Machine-learning estimates, not calculations

ML-estimated HSE06 predicts that a complex of K in place of one Hf atom and Ta replacing a Hf atom in monoclinic HfO2 (space group P21/c) has a binding energy (positive if they attract) (Fermi level at the conduction band's bottom) of -0.26 eV.

ML-predicted HSE06 gives the Te-on-As substitution in the first coordination shell of Ge substituting for Ga in zinc-blende GaAs a reaction energy gain for Ge_Ga(+1) + Te_As(+1) + 2 e⁻ → Ge_Ga–Te_As(0) of -0.1 eV.

ML-estimated HSE06 gives Ga on the Te sublattice with S at a site normally held by Te as its nearest neighbour in zinc-blende CdTe a pair binding energy at total charge 0 of 0.25 eV.

ML-predicted HSE06 gives the Zr vacancy paired with the Co_i defect at nearest-neighbour distance in monoclinic ZrO2 an association energy for v_Zr(0) + Co_i(+2) → v_Zr–Co_i(+2) of 2.18 eV.

surrogate HSE06 predicts that Ag on Si's site next to interstitial Ni in diamond cubic Si has an energy released by the reaction Ag_Si(+1) + Ni_i(0) → Ag_Si–Ni_i(+1) of 0.84 eV.

surrogate HSE06 gives the Sb_Si-Sn_Si complex in β-Si3N4 a binding energy associated with Sb_Si(-1) + Sn_Si(0) → Sb_Si–Sn_Si(-1) of 0.23 eV.

estimated HSE06 predicts that the nearest-neighbour configuration of the Cu interstitial and Cu at an interstitial site in α-quartz SiO2 has an energy gain upon Cu_i(+1) + Cu_i(+1) → Cu_i–Cu_i(+2) of -0.91 eV.

ML-estimated HSE06 gives one Na atom in place of a host Al atom and C at a site normally held by O on neighbouring sites in rhombohedral LaAlO3 a pair binding energy at total charge +4 of 3.89 eV.